Estimates, from a fitted model

For each compound: ML-estimated band gap [eV]; ML-estimated volume per atom [Å³]
Ca0.2Pb0.8Te0.45Se0.35S0.2: 0.69 30.1
Cd2Si2Te5Se: 1.56 30.3
EuHg0.9Ba0.1GeSe4: 2.03 27.6
Cs0.98Na0.02As: 0.83 38.7
Lu0.2Dy0.8VO4 (I41/amd): 3.66 13.34
Eu0.71Ba0.29O: 1.34 17.94
In2S11Sr3Zn5: 2.99 22.4
Sr2SiZnO6: 4.93 12.52